Estimated by a model fitted to DFT

With surrogate HSE06 hybrid DFT, we obtain for the (Ag_{In}–Si_{In}) defect complex in bixbyite In2O3 a binding energy (Ag_{In}^{-2} + Si_{In}^{+1} → (Ag_{In}–Si_{In})^{-1}, energy cost of separating the pair) of 1.08 eV.